Properties predicted by machine learning for known or invented materials.

Compound; Symmetry; Method; Static dielectric constant
barium chlorapatite (Ba5P3ClO12); -; ML-r²SCAN+U, with HSE06's ε∞; 10.1
KAsO3; R-3; ML-r2SCAN; 8.2
SrZrF6; R-3m, rhombohedral; ML-r2SCAN; 13.3
TlCu2O2; Imma, orthorhombic; ML-r²SCAN and HSE06; 14.4
Sr6TaIn(SbO3)6; R-3m, rhombohedral; ML-r²SCAN+U and HSE06; 16.5
Sr2BiScO6; P-4m2, tetragonal; ML-r2SCAN; 22.4
Ba2YAg5Te6; C2/m, monoclinic; ML-r2SCAN; 16.7
Mg3ZnSe4; Pmn21, orthorhombic; ML-r²SCAN and r²SCAN+rVV10; 7.2
Ge2MgIn2S5; Cm, monoclinic; ML-r2SCAN; 30.0
HgTiTeO6; P312, trigonal; ML-r2SCAN; 19.8
DyB3O6; C2, monoclinic; ML-r2SCAN; 7.4
Li2PtF6; R3; ML-r²SCAN0; 4.92
MgTmAlTe3Se; C2/m, monoclinic; ML-r²SCAN and r²SCAN+rVV10; 12.7
Tl3Ag3Ta2S8; Pnma, orthorhombic; ML-r²SCAN and r²SCAN+rVV10; 12.7
Sr2Y2O5; C2/m, monoclinic; ML-r2SCAN; 14.2
BaVF5; P2/m; ML-r²SCAN+U and HSE06; 8.7
Sc2AgBSe2S4; I-42d, tetragonal; ML-r²SCANh; 13.1
Lu3V3Te2O16; R-3, rhombohedral; ML-PBEsol; 17.1
Mg5MnS6; C2/m, monoclinic; ML-r²SCAN and r²SCAN+rVV10; 15.1
GaGeSe; P3m1, trigonal; ML-r²SCAN and r²SCAN+rVV10; 10.6
LiUO2(AsO4); P-1, triclinic; ML-r2SCAN; 7.9
Tl2HfO3; Pnma, orthorhombic; ML-r²SCANh; 17.9
SrMo7S20; P21/c, monoclinic; ML-r2SCAN; 10.1
Ba3YHfGaSe5S3; P2/m, monoclinic; ML-r²SCAN+rVV10; 20.1